# Learned estimates of DFT results for real and hypothetical materials (not simulated directly)

V3Bi on an a-Al2O3 substrate
functional: ML-r2SCAN meta-GGA
remark: a learned potential made the glass
unrelaxed interfacial separation energy per unit area: 0.40 J/m2